# Estimates from a network trained on simulations for materials that may not exist (not simulated directly)

| Compound | Space group | Method | Direction-averaged coefficient of linear thermal expansion (CLTE) at room temperature [ppm/°C] |
|---|---|---|---|
| NiSr2BON | P4/nmm | ML-DFT (r2SCAN) | 11.3 |